Machine-learning estimates, not calculations

* 4H-SiC, complex formed by a Na interstitial defect and N replacing C: ML-estimated hybrid DFT (HSE06) (remark: shallow levels aren't counted) transition level (2+/0) above Ev 2.66 eV
* polar orthorhombic HfO2 (Pca2_1), complex formed by a Hf vacancy defect and Cd replacing Hf: ML-hybrid DFT (HSE06) binding energy Eb (positive = bound) for neutral defects 1.27 eV